Estimated by a model fitted to DFT

compound  case  method  binding energy when E_F lies at mid-gap [eV]
sinoite (Si2N2O)  nearest-neighbour configuration of B occupying one Si site and substitutional Lu on the Si site  ML-estimated HSE06  -0.39